Estimates, from a fitted model

# ML-estimated volume per atom [Å³]; ML-estimated thermal conductivity [W/(m K)]; ML-estimated melting point [K]; ML-estimated formation enthalpy [eV/atom]
P4<sub>1</sub>32 Cd<sub>3</sub>Ru<sub>2</sub> is 17.65 6.9 1266 0.12
GdHBr is 20.4 2.00 1301 -1.43
B<sub>2</sub>H<sub>4</sub>C<sub>6</sub>Se<sub>0.92</sub>O<sub>0.08</sub>N<sub>2</sub>Cl<sub>6</sub> is 16.45 1.94 447 -0.33
GdAgP<sub>2</sub>O<sub>7</sub> is 12.92 1.45 1255 -2.65
I4/mmm PrAu4H2 is 15.60 18.4 1176 -0.37
TbSiO is 17.31 5.0 2035 -2.40
Pmmn DyAsRu<sub>0.95</sub>Ir<sub>0.05</sub>O is 16.19 4.98 1912 -1.98
V<sub>2</sub>Cd<sub>3</sub>RuS<sub>10</sub> is 22.1 1.53 1163 -0.72
Cd4Te6I6O13 is 21.1 1.01 911 -1.02
CsS<sub>3</sub>Se<sub>2</sub> is 30.7 0.78 531 -0.45
AlMoAs2O9 is 13.54 3.27 1025 -1.95
Eu<sub>5</sub>In<sub>4</sub>Sb<sub>5.9</sub>Mg<sub>0.1</sub> is 31.6 1.27 1273 -0.85
Ho<sub>3</sub>GaMoO<sub>9</sub> is 12.00 1.59 1819 -3.11
C2 Pb<sub>5</sub>P<sub>2</sub>O<sub>9</sub>(O<sub>2</sub>) is 15.60 1.32 1260 -1.82
Sm0.02Ne0.98 is 18.80 3.77 33.3 -1.68
Rb<sub>2</sub>Na<sub>2</sub>Cr<sub>4</sub>Ta<sub>2</sub>S<sub>13</sub> is 21.6 0.87 1316 -1.15